AlNi2Sn (Fm-3m), v_Al[0] center, Al-rich regime
functional: ML-r2SCAN meta-GGA
defect formation energy: 0.65 eV

Tl2PtBrCl5 (I4mm), (101) surface, from the bulk band edges
functional: ML-HSE06 hybrid DFT
ionization energy: 7.36 eV

Se solute in Ag at 600 K
functional: ML-r2SCAN meta-GGA
ΔG_seg at grain boundaries: -0.32 eV

GaN channel with a MgSiO3 dielectric
functional: ML-r2SCAN with hybrid band edges
remark: a learned potential made the glass; this method failed a lab check
conduction band discontinuity (insulator relative to the semiconductor): 3.03 eV

LiAg3Hg2Ge2S8 (P-4)
functional: ML-r2SCAN meta-GGA
bulk elastic modulus: 52 GPa

BaSrGeO3F2 (R-3)
functional: ML-r2SCAN meta-GGA
remark: without LO-TO splitting
highest-frequency Γ mode without LO–TO splitting: 748 1/cm

TiTa2O7 (P4132), (100) surface
functional: ML-r2SCAN meta-GGA
ionization energy: 7.93 eV

Mg5CaS6 (P31m)
functional: ML-r2SCAN, averaged at 300 K, over all directions
average effective mass of holes: 1.59 mₑ

Ca3MgSnTe5 (Pm)
functional: ML-r2SCAN meta-GGA
remark: without LO-TO splitting
highest-frequency Γ mode without LO–TO splitting: 234 1/cm

AlSb/Al0.75Ga0.25As0.0625Sb0.9375 on a (110) AlSb substrate
functional: ML-HSE06 + spin-orbit coupling
remark: this method failed a lab check
VBO (first layer − the second layer): -0.11 eV

R-3m PtCoO2(11-20) on Pnma SrZrO3(010)
functional: ML-r2SCAN+rVV10
remark: this method failed a lab check
work per unit area to separate the interface into two free surfaces: 1.87 J m-2

1T-PtTe2(0001)/tetragonal GeO2(100) interface
functional: ML-r2SCAN+rVV10 with HSE06 band edges
remark: this method failed a lab check
n-type Schottky barrier height: -0.11 eV

LaY2Ga3O9 (P63), (10-10) surface
functional: an ML model of the study of adsorption in HSE06+D4 (starting from r2SCAN's structures)
HSE06-D4 adsorption energy of OH: 0.70 eV

cubic C(100) on a cubic CsH(100) substrate
functional: ML-r2SCAN+rVV10
remark: this method failed a lab check
work per unit area to separate the interface into two free surfaces: 0.50 J m-2

chloryl fluoride (P212121), (101) surface, from the bulk band edges
functional: ML-HSE06 hybrid DFT
ionization energy: 9.47 eV

Zr2CO (P63/mmc)
functional: ML-r2SCAN meta-GGA
room-temperature resistivity: 21.3 μΩ·cm

Sr3Zr4PdPt9Au (P-3m1)
functional: ML-r2SCAN meta-GGA
bulk elastic modulus: 120 GPa

Cu(001) on PbO(001) (litharge structure)
functional: ML-r2SCAN+rVV10
remark: this method failed a lab check
reversible work per unit area to separate the interface into two free surfaces: 0.74 J m-2

In(001)/1L-SnS junction
functional: ML-r2SCAN+rVV10 with HSE06 band edges
remark: this method failed a lab check
n-type Schottky barrier height: 0.81 eV

K2PtH4 (P42/mnm)
functional: ML-HSE06 hybrid DFT
estimated band gap: 4.50 eV

Y2HfSe5 (Pnma)
functional: ML-r2SCAN meta-GGA
static k value: 19.3

platinum(II) oxide (R-3m), (0001) surface
functional: ML-r2SCAN+rVV10
vacuum work function: 6.54 eV

Ni2B on an AlGaN2(000-1) substrate
functional: ML-r2SCAN with HSE06 band edges
remark: this method failed a lab check
n-type Schottky barrier height: 1.67 eV

amorphous Si25Ga26Ag15S34
functional: ML-r2SCAN+rVV10
remark: a learned potential made the glass
Young's modulus: 63 GPa